Surrogate-model predictions (not first-principles results):

When K2LiCdCl5 in Cmc21 is calculated with ML-r²SCAN+rVV10 shifted to the HSE06 gap, the refractive index along the c axis at 589 nm is 1.70.